These calculated values have been blurred a little, so none is exact

[approximate HSE06 hybrid DFT] monoclinic HfO2 (space group P21/c), Nb on Hf's site next to S on O's site (remark: a level of Nb_Hf–S_O may be missing): (0/-) acceptor level above the valence band = 3.92 eV
[approximate HSE06 hybrid DFT] HfZrO4 (space group Pc), vacancy of O next to a vacancy of Zr, an ordered alloy (remark: the host may rearrange around v_O–v_Zr(+2); a lower state of v_O–v_Zr(+2) may be missing; the host may rearrange around v_O–v_Zr(+1)): (2+/+) double donor level above the valence band = 0.64 eV
[approximate HSE06 hybrid DFT] θ-alumina (space group C2/m), Hf–Hf defect pair (Hf_Al–Hf_Al) (remark: the host may rearrange around Hf_Al–Hf_Al(-1); the host may rearrange around Hf_Al–Hf_Al(-2)): (-/2-) double acceptor level above the valence band = 5.92 eV
[approximate HSE06 hybrid DFT] 4H-silicon carbide (space group P6_3mc), B substitutional on Si neighboring a vanadium substitutional on Si: (-/2-) double acceptor level above the valence band = 2.77 eV
[approximate HSE06 hybrid DFT] h-boron nitride (space group P6_3/mmc), B–C defect pair (B_N–C_N): (0/-) acceptor level above the valence band = 2.96 eV
[approximate HSE06 hybrid DFT] alpha-quartz silica, Hf–F defect pair (Hf_Si–F_i) (remark: Hf_Si–F_i(+1) can rearrange into a lower defect; the host may rearrange around Hf_Si–F_i(0); Hf_Si–F_i can rearrange into a lower defect; the host may rearrange around Hf_Si–F_i(+1)): (+/0) donor level above the valence band = 0.8 eV
[approximate HSE06 hybrid DFT] wurtzite GaN (space group P63mc), Ge on Ga's site next to interstitial N: (2+/+) double donor level above the valence band = 0.99 eV
[approximate HSE06 hybrid DFT] 2H-MoS2 (space group P63/mmc), Re on Mo's site next to Se on S's site: (+/0) donor level above the valence band = 0.91 eV